Learned estimates of DFT results (not first-principles results):

Formula  Method  Remark  Conduction-edge offset (insulator relative to the semiconductor) [eV]
amorphous SrO/InAs interface  ML-r²SCAN with hybrid band edges  a learned potential made the glass; this method failed a lab check  2.41
amorphous Zr₀.₈Sn₀.₂O₁.₇₁N₀.₁₉/GaN interface  ML-r²SCAN with hybrid band edges  a learned potential made the glass; this method failed a lab check  0.63
amorphous Er2Zr2O7 on Si  ML-r²SCAN with hybrid band edges  a learned potential made the glass; this method failed a lab check; 4f levels left out  1.48
amorphous Al₀.₇Si₀.₃O₁.₂N₀.₃/GaN interface  ML-r²SCAN with hybrid band edges  a learned potential made the glass; this method failed a lab check  2.77
amorphous Al₀.₅Ga₀.₅O₁.₂₇Dy₀.₃₂/GaN interface  ML-r²SCAN with hybrid band edges  a learned potential made the glass; this method failed a lab check; 4f levels left out  1.16
amorphous Dy0.7Ti0.3O1.65 on 4H-SiC  ML-r²SCAN with hybrid band edges  a learned potential made the glass; this method failed a lab check; 4f levels left out  0.00
amorphous Mg₀.₈B₀.₂O₂.₃/4H-SiC interface  ML-r²SCAN with hybrid band edges  a learned potential made the glass; this method failed a lab check  1.37
amorphous Er₀.₉Ge₀.₁O₁.₁₃N₀.₂₈/GaN interface  ML-r²SCAN with hybrid band edges  a learned potential made the glass; this method failed a lab check; 4f levels left out  1.14
amorphous Lu₀.₈Si₀.₂O₁.₆/GaN interface  ML-r²SCAN with hybrid band edges  a learned potential made the glass; this method failed a lab check  1.96
amorphous Zr₀.₆Ca₀.₄O₁.₆/GaN interface  ML-r²SCAN with hybrid band edges  a learned potential made the glass; this method failed a lab check  1.67
amorphous Y0.8Al0.2O1.5 on monolayer WSe2  ML-r²SCAN with hybrid band edges  a learned potential made the glass; this method failed a lab check  2.67
amorphous In₂Si₂O₇/1L-WSe₂ interface  ML-r²SCAN with hybrid band edges  a learned potential made the glass; this method failed a lab check  -0.47
amorphous Si0.6B0.4O1.8 on monolayer MoS2  ML-r²SCAN with hybrid band edges  a learned potential made the glass; this method failed a lab check  3.51
amorphous In₀.₆Ta₀.₄O₁.₉/GaN interface  ML-r²SCAN with hybrid band edges  a learned potential made the glass; this method failed a lab check  -0.13
amorphous Ga₀.₈Zr₀.₂O₁.₆/GaAs interface  ML-r²SCAN with hybrid band edges  a learned potential made the glass; this method failed a lab check  0.39
amorphous Al₀.₅Zr₀.₅O₁.₂₇N₀.₃₂/SiGe interface  ML-r²SCAN with hybrid band edges  a learned potential made the glass; this method failed a lab check  1.42
amorphous La₀.₉Ga₀.₁O₁.₅/4H-SiC interface  ML-r²SCAN with hybrid band edges  a learned potential made the glass; this method failed a lab check  0.17
amorphous Zr₀.₅Si₀.₅Te₁.₂₂N₀.₅₂/Ga₂AsSb interface  ML-r²SCAN with hybrid band edges  a learned potential made the glass; this method failed a lab check  1.38
amorphous ScYO₃/InP interface  ML-r²SCAN with hybrid band edges  a learned potential made the glass; this method failed a lab check  2.54
amorphous Sn0.7Ta0.3O1.45 on 4H-SiC  ML-r²SCAN with hybrid band edges  a learned potential made the glass; this method failed a lab check  -0.72
amorphous Ta₀.₈Si₀.₂O₂.₄/4H-SiC interface  ML-r²SCAN with hybrid band edges  a learned potential made the glass; this method failed a lab check  0.51
amorphous Al₀.₇Lu₀.₃O₀.₉₁Sb₀.₃₉/InGaAs₂ interface  ML-r²SCAN with hybrid band edges  a learned potential made the glass; this method failed a lab check  2.16
amorphous Mg₀.₇In₀.₃O₁.₁₅/Si interface  ML-r²SCAN with hybrid band edges  a learned potential made the glass; this method failed a lab check  -0.19
amorphous Sc₀.₉B₀.₁O₁.₅/Ge₇Sn interface  ML-r²SCAN with hybrid band edges  a learned potential made the glass; this method failed a lab check  3.18
amorphous YO₁.₀₉N₀.₂₇/GaAs interface  ML-r²SCAN with hybrid band edges  a learned potential made the glass; this method failed a lab check  1.31
amorphous Zn₀.₇Pr₀.₃O₀.₈₄N₀.₂₁/4H-SiC interface  ML-r²SCAN with hybrid band edges  a learned potential made the glass; this method failed a lab check; 4f levels left out  -1.28
amorphous Si0.8Al0.2O1.38N0.35 on GaN  ML-r²SCAN with hybrid band edges  a learned potential made the glass; this method failed a lab check  3.53
amorphous ErAcO3 on AlGaAs2  ML-r²SCAN with hybrid band edges  a learned potential made the glass; this method failed a lab check; 4f levels left out  1.05
amorphous La₀.₇B₀.₃O₁.₂₉N₀.₁₄/InGaSb₂ interface  ML-r²SCAN with hybrid band edges  a learned potential made the glass; this method failed a lab check  3.00
amorphous Ca₀.₉Sc₀.₁O₁.₀₅/3C-SiC interface  ML-r²SCAN with hybrid band edges  a learned potential made the glass; this method failed a lab check  2.22
amorphous Pr₀.₈Al₀.₂O₁.₅/4H-SiC interface  ML-r²SCAN with hybrid band edges  a learned potential made the glass; this method failed a lab check; 4f levels left out  0.31
amorphous Tm₀.₆Ga₀.₄O₁.₅/GaN interface  ML-r²SCAN with hybrid band edges  a learned potential made the glass; this method failed a lab check; 4f levels left out  1.07